Neural-network predictions for known or invented materials (not calculations):

According to ML-r²SCAN+rVV10, SrAgScTe$_2$S (space group #63) has a stiffness coefficient c$_{12}$ of 33 GPa.
According to ML-r²SCAN, Mg3ZrSc3Mo15Ir4 (space group Im-3m) has a total DOS at the Fermi energy of 0.62 per eV per atom.
According to ML-r²SCAN with HSE06 band edges, ZrZn on ZnO(0001) (remark: this method failed a lab check) has a Schottky barrier Φ$_p$ of 3.10 eV.
At the ML-r²SCAN level, CaTaB$_4$ (space group #55) shows a stiffness coefficient c$_{12}$ of 69 GPa.